# Learned estimates of DFT results (not first-principles results)

ML-r2SCAN meta-GGA run on glassy Ge34S34Se23Si9 (remark: a learned potential made the glass) finished: static dielectric constant = 12.4
ML-r2SCAN meta-GGA run on amorphous La38Cu38B15Sn9 oxide (remark: a learned potential made the glass) finished: static dielectric constant = 17.6
ML-r2SCAN meta-GGA run on glassy La0.52Sr0.35Ta0.13O1.455 (remark: a learned potential made the glass) finished: static dielectric constant = 20.8
ML-r2SCAN meta-GGA run on amorphous Al74Mg26 oxide (remark: a learned potential made the glass) finished: static dielectric constant = 8.7
ML-r2SCAN meta-GGA run on glassy Y0.64Zr0.23Hf0.13O1.68 (remark: a learned potential made the glass) finished: static dielectric constant = 20.1
ML-r2SCAN meta-GGA run on glassy In0.75Ga0.16Sn0.09O1.545 (remark: a learned potential made the glass) finished: static dielectric constant = 15.5
ML-r2SCAN meta-GGA run on glassy Te0.69W0.26Bi0.05O2.235 (remark: a learned potential made the glass) finished: static dielectric constant = 24.3
ML-r2SCAN meta-GGA run on amorphous Si0.47Sn0.36Ga0.17O1.92 (remark: a learned potential made the glass) finished: static dielectric constant = 7.9
ML-r2SCAN meta-GGA run on glassy Ba0.72Al0.28OxNy (N/(N+O) = 0.29) (remark: a learned potential made the glass) finished: static dielectric constant = 18.0
ML-r2SCAN meta-GGA run on glassy Hf0.56Al0.29La0.15O1.78 (remark: a learned potential made the glass) finished: static dielectric constant = 17.3
ML-r2SCAN meta-GGA run on glassy La0.7Zn0.2P0.1O1.5 (remark: a learned potential made the glass) finished: static dielectric constant = 22.2
ML-r2SCAN meta-GGA run on glassy Hf41S32Se15Te12 (remark: a learned potential made the glass) finished: static dielectric constant = 19.3
ML-r2SCAN meta-GGA run on glassy Te0.77W0.14Ti0.09O2.14 (remark: a learned potential made the glass) finished: static dielectric constant = 24.7
ML-r2SCAN meta-GGA run on glassy Y0.9La0.1O1.5 (remark: a learned potential made the glass) finished: static dielectric constant = 18.8
ML-r2SCAN meta-GGA run on amorphous Ta54W26Ba20 oxide (remark: a learned potential made the glass) finished: static dielectric constant = 14.1
ML-r2SCAN meta-GGA run on amorphous Ge18Si29Te41S12 (remark: a learned potential made the glass) finished: static dielectric constant = 13.2
ML-r2SCAN meta-GGA run on glassy Hf13Sb23Se58Te6 (remark: a learned potential made the glass) finished: static dielectric constant = 24.7
ML-r2SCAN meta-GGA run on glassy Si0.62Ba0.21Al0.17OxNy (N/(N+O) = 0.36) (remark: a learned potential made the glass) finished: static dielectric constant = 9.0
ML-r2SCAN meta-GGA run on amorphous Ag79Ga21 oxide (remark: a learned potential made the glass) finished: static dielectric constant = 16.2
ML-r2SCAN meta-GGA run on glassy Al25S36Sb21Te18 (remark: a learned potential made the glass) finished: static dielectric constant = 17.6
ML-r2SCAN meta-GGA run on glassy Zr0.4Hf0.39Te0.17La0.04O1.98 (remark: a learned potential made the glass) finished: static dielectric constant = 20.0
ML-r2SCAN meta-GGA run on glassy Si0.84Ti0.11Al0.05O1.975 (remark: a learned potential made the glass) finished: static dielectric constant = 4.45
ML-r2SCAN meta-GGA run on glassy W0.46Y0.42Sn0.12O2.25 (remark: a learned potential made the glass) finished: static dielectric constant = 14.1
ML-r2SCAN meta-GGA run on melt-quenched amorphous Ag47Ge14In39 (remark: a learned potential made the glass) finished: static dielectric constant = 21.8
ML-r2SCAN meta-GGA run on glassy Hf0.56Te0.44O2 (remark: a learned potential made the glass) finished: static dielectric constant = 17.2
ML-r2SCAN meta-GGA run on amorphous Al58Zr30Si12 oxynitride with 44% N (remark: a learned potential made the glass) finished: static dielectric constant = 14.5
ML-r2SCAN meta-GGA run on glassy Hf0.57Zn0.28Al0.15O1.645 (remark: a learned potential made the glass) finished: static dielectric constant = 16.6
ML-r2SCAN meta-GGA run on glassy Al0.55Zr0.31Y0.09Hf0.05OxNy (N/(N+O) = 0.46) (remark: a learned potential made the glass) finished: static dielectric constant = 17.1
ML-r2SCAN meta-GGA run on glassy In0.5Al0.26Ga0.15W0.09O1.635 (remark: a learned potential made the glass) finished: static dielectric constant = 13.7
ML-r2SCAN meta-GGA run on glassy Si0.78Al0.22OxNy (N/(N+O) = 0.73) (remark: a learned potential made the glass) finished: static dielectric constant = 8.2
ML-r2SCAN meta-GGA run on glassy Si0.52Mg0.39Zr0.09O1.61 (remark: a learned potential made the glass) finished: static dielectric constant = 7.5
ML-r2SCAN meta-GGA run on glassy Mg0.5Sr0.29Si0.21O1.21 (remark: a learned potential made the glass) finished: static dielectric constant = 10.2